Formula, Space group, Theory, Spin polarisation P(E_F) [%]
Ru7AgZn4, R3m, ML-DFT (r2SCAN), -3